Wherever a method is named below, the value is a machine-learned estimate of what it would give, not a calculation or measurement. Some random noise has been added.

Next is F at an interstitial site in the interfacial region of K/Si(111) (remark: an idealized interface), where ML-DFT-r2SCAN puts the bulk-to-interface segregation energy at -4.12 eV.
The entry for the Zr5Si3/Si(111) interface with the C-on-Si substitution (remark: an idealized interface) records the ML-DFT-r2SCAN segregation energy (minimum dopant energy over interface sites minus its energy within the semiconductor) as -1.71 eV.
Modelling TiN(001) on MgO(110) (rock salt type) with 5.4 atoms of F per square nanometre trapped beneath the film (remark: not checked against measurements) with ML-DFT-r2SCAN, one finds that the relaxed work of adhesion is about 1.2 J/m².
Within ML-DFT-HSE06, the binding energy E_b for neutral pair from neutral constituents (positive if bound) for the (Alᵢ–Coᵢ) defect complex in rhombohedral LaAlO₃ comes to 0.7 eV.
For the complex binding energy for neutral pair from neutral constituents (> 0 is attractive) for a complex of substitutional Y on the Ge site and substitutional Ru on the Si site (Y_Ge–Ru_Si) in zinc-blende Si0.5Ge0.5 (an ordered alloy), the ML-DFT-HSE06 value is 1.72 eV.
